Task: estimate the ML-r2SCAN+rVV10 result for double-layer TlSe (remark: this method failed a lab check).
Answer: interfacial work of separation 0.35 J/m^2

Task: estimate the ML-r2SCAN+rVV10 result for Pd(001) on top of FeB-type TiSi(001) (remark: this method failed a lab check).
Answer: ideal work of separation (W_sep) 4.5 J/m^2